## amorphous Ga0.52Ti0.48O1.588N0.101
ML-r2SCAN results
remark: a learned potential made the glass
predicted electronic band gap taking tail states into account: 2.78 eV

## Cs5(O2)6 (P2/m, monoclinic)
ML-HSE06 results
predicted band-gap energy: 1.24 eV

## amorphous Ge20Se53S27 (at.%)
ML-r²SCAN with HSE06's shift results
remark: a learned potential made the glass; this method failed a lab check
predicted optical band gap (Tauc): 1.94 eV

## amorphous (SrO)0.71(Ta2O5)0.142(Y2O3)0.11(Al2O3)0.039
ML-r²SCAN with HSE06's shift results
remark: a learned potential made the glass; this method failed a lab check
predicted optical band gap (Tauc): 5.01 eV

## CaAsP (C2)
ML-r2SCAN results
predicted band-gap energy: 0.63 eV

## Sc3WMn8 (P1, triclinic)
ML-r2SCAN results
shear modulus of elasticity: 68 GPa

## amorphous Sn34Sr27Zn23Hf16 oxide
ML-r²SCAN+rVV10 results
remark: a learned potential made the glass
mass density: 6.28 g/cm^3

## Ba2SrP2O6 (Ima2)
ML-HSE06 results
predicted band-gap energy: 3.79 eV

## Cd3Si2Ni8P6S (P4mm, tetragonal)
ML-r2SCAN results
Drude plasma energy ħΩ_p: 4.03 eV

## film of Fm-3m PbS (110) on Fd-3m MgAl2O4 (111)
ML-r²SCAN+rVV10 with HSE06 band edges results
valence band lineup (film measured from the substrate): 2.83 eV

## bcc chromium, gold dissolved at low concentration
ML-r2SCAN results
impurity solution energy relative to its pure element: 1.01 eV

## TeTi5C5 (C2/m, monoclinic), neutral Te vacancy (V_Te), Te-rich
ML-r2SCAN results
defect formation energy: 1.19 eV